| compound | space group | theory | remark | result |
|---|---|---|---|---|
| rhombohedral Be3C9Sc6Th4 | No. 166 | ML-r2SCAN | - | mean linear thermal expansion at 300 K 7.0 ppm/K |
| orthorhombic BiPPu2Sc4Se4(1 0 0) surface | No. 62 | ML-r2SCAN | - | work function 3.50 eV |
| amorphous Si22.5La11.5Ta3O49.8N13.2 | - | ML-HSE06 | a learned potential made the glass | predicted gap with tail states 4.37 eV |
| orthorhombic Ni3O5Si | No. 62 | ML-r2SCAN+U | without LO-TO splitting | highest zone-center phonon 961 cm-1 |